Estimates, from a fitted model

Columns: ML-estimated fundamental gap [eV]; ML-estimated Debye temperature Θ_D [K]; ML-estimated highest optical phonon frequency [cm⁻¹]
Sr$_2$Y$_4$Sn$_4$Se$_9$S$_3$: 1.36 240 260
MgZnGaO$_4$: 4.33 560 690
Ba$_2$KO$_{10}$Ta$_3$: 3.67 370 880
CsPb0.46Ge0.54Br3: 1.97 130 190
Nb2PtSe2S4: 0.78 240 400
RbIn(SnSe$_3$)$_2$: 1.82 160 250
Ni$_{0.98}$Co$_{0.02}$F$_2$: 5.92 460 530
As2Te2.91Se0.09: 0.67 180 200
EuHBr$_{0.95}$Cl$_{0.05}$: 2.39 220 680
NaLiZn$_{0.75}$Hg$_{0.25}$S$_2$: 2.87 310 410
Gd$_{0.9}$Ho$_{0.1}$H$_2$NO$_5$: 4.87 340 2700
C$_{1.95}$Ga$_{0.05}$H$_5$P$_3$N$_4$SCl$_4$: 3.49 220 2800
Ag$_{0.33}$Pb$_{0.67}$Se: 0.32 150 140
Ga$_{0.7}$In$_{0.3}$As$_{0.28}$Sb$_{0.72}$: 0.51 260 240
In$_{0.5}$Ga$_{0.6}$As$_{0.5}$P$_{0.4}$: 1.30 300 360
Bi4Cl3I0.96Br0.04O4 (P4/nmm): 2.27 180 520